Machine-learning estimates for real and hypothetical materials (not simulated directly)

Calculations on orthorhombic H₂Se (space group #36) with ML-r2SCAN+rVV10 yield an effective mass of holes of 1.2 m₀.
With ML-r2SCAN+U and HSE06, we obtain for orthorhombic GaAs₃O₆ (space group #54) a static relative permittivity of 11.
Calculations on Ca2MnN3 (space group P-1) (at 300 K) with ML-r²SCAN yield an isotope-pure lattice thermal conductivity (LTC) of 5 W/mK.
With ML-r2SCAN+rVV10, we obtain for tetragonal Zn₄HgTeSe₄ (space group #119) (at T = 300 K) an isotope-pure lattice thermal conductivity (LTC) of 2.4 W/mK.
Calculations on lead vacancy diffusion in triclinic Pb₃SnMgO₈ (space group #1) (ion charge: 2, path: the easiest) with ML-r2SCAN on a learned potential's paths yield a migration energy of 1.9 eV.
With ML-r2SCAN+rVV10, we obtain for Sn3AsSe6 (space group P21/m) a plasma energy of 1.6 eV.
With ML-r2SCAN with HSE06's shift, we obtain for a-Sb₆₇Te₁₅Se₁₃W₅ (remark: a learned potential made the glass; this method failed a lab check) a predicted Tauc gap of 0.4 eV.
Calculations on monoclinic CSiO₄ (space group #15) with ML-HSE06 yield a predicted band gap Eg of 7.8 eV.
Calculations on β-Al₀.₇₅In₀.₅Ga₀.₇₅O₃/β-(InₓGa₁₋ₓ)₂O₃ (x = 0.125) (substrate: β-Al₀.₂₅Ga₁.₇₅O₃(001)) with an ML model of a dielectric-dependent hybrid with spin–orbit coupling (remark: this method failed a lab check) yield a conduction-band offset (β-In₀.₂₅Ga₁.₇₅O₃ minus β-Al₀.₇₅In₀.₅Ga₀.₇₅O₃) of -0.2 eV.
Calculations on Y3Si2SnPd12 (space group Pmmm) with ML-HSE06 yield a predicted band gap Eg of 0.0 eV.
Calculations on monoclinic NpCs₃Cl₆ (space group #12) with ML-r2SCAN+rVV10 yield an effective mass of holes of 41 m₀.
With ML-r2SCAN+rVV10 with HSE06 band edges, we obtain for TaSb₂(001) deposited on TiO₂(100) (P4₂/mnm) (remark: this method failed a lab check) a φBn of 0.4 eV.
With ML-r²SCAN, we obtain for Ir₃Sc in contact with amorphous SiO₂ (remark: a learned potential made the glass; this method failed a lab check) an effective work function of 4.0 eV.
With ML-r²SCAN, we obtain for Gd3AlO (space group Cmmm) a bulk modulus B0 of 76 GPa.
With ML-r²SCAN, we obtain for the (20-25) rhombohedral Zn₂Mg₂SrSi₂ surface (space group #166) a work function φ of 3.3 eV.
Calculations on the (1-20) triclinic Cu₅Zn₂Al₆Ce surface (space group #2) with an ML model of the study of adsorption in HSE06 (starting from r2SCAN's structures) yield an energy of adsorption of OH from the Heyd–Scuseria–Ernzerhof (HSE06) functional of -1.4 eV.